Values estimated by a neural network for known or invented materials (not calculations).

Compound; Functional; Remark; Work of separation [J/m²]
TiAl (101) on a rock salt-type TiN (001) substrate; ML-r2SCAN+rVV10; this method failed a lab check; 2.20